compound, symmetry, method, resistivity ρ at 300 K [micro-ohm cm]
Be3Dy3MnZn2, Cmm2, ML-DFT (PBEsol), 98
AlCo4Ga3, R-3m, ML-DFT (PBEsol), 6.9
Ge6MoZr2, R32, ML-r2SCAN meta-GGA, 33.0
CuZnSb, F-43m, ML-r2SCAN meta-GGA, 14.9
Ga3GdSn2, P6/mmm, ML-r2SCAN meta-GGA, 27.3
Fe2NSr2, P-3m1, ML-r2SCAN meta-GGA, 26.9
Ca2Co2NP2, C2/m, ML-r2SCAN meta-GGA, 50
Pd2Se6V, C2/m, ML-DFT (PBEsol), 119
Mg2ZrFe3Co2, C2, ML-DFT (PBEsol), 37.7
Nb5Rh6Au, Immm, ML-r2SCAN meta-GGA, 67
Hg5Sn4Ti5, C2/m, ML-DFT (PBEsol), 115
Bi4Co3Sb3Y16, C2/m, ML-r2SCAN meta-GGA, 179
P4ScTi3, I-42m, ML-r2SCAN meta-GGA, 49
Nb3P2V6Zr3, P4/mmm, ML-DFT (PBEsol), 88
AuDyZn, R3, ML-r2SCAN meta-GGA, 54
Mg17Pd12Pt8Sn6Y6, Im-3m, ML-r2SCAN meta-GGA, 29.9